Surrogate-model predictions

3C-SiC, Mo atom at an interstitial site in charge state +4 / surrogate r2SCAN / migration barrier: 2.84 eV
monoclinic ZrO2, -2 state of the C_O–V_O complex / ML-r2SCAN / kinetic barrier to long-range diffusion: 2.93 eV
TiO2 (I41/amd), migration of interstitial gold, anatase, charge -1 / surrogate r2SCAN / kinetic barrier to long-range diffusion: 1.02 eV